ML estimates for materials that may not exist (not simulated directly):

According to ML-DFT (r2SCAN), Tb2PtZn (Fm-3m) has a ΔHf of -0.85 eV per atom.
At the ML-r²SCAN with HSE06's shift level, amorphous Si0.72La0.15B0.13O1.03N0.55 (remark: a learned potential made the glass; this method failed a lab check) shows a predicted optical band gap Eg from the Tauc plot of 5.13 eV.